Machine-learning estimates, not calculations

* 3C-SiC, single Cl atom replacing C in the first coordination shell of the O-on-C substitution: ML-HSE06 binding energy (positive if they attract) (Cl_C(+1) + O_C(+1) → Cl_C–O_C(+2)) 0.64 eV
* wurtzite GaN, nearest-neighbor pair of a Re atom occupying a Ga site and C in place of one Ga atom: estimated HSE06 binding energy with the Fermi level at the conduction band's bottom 1.11 eV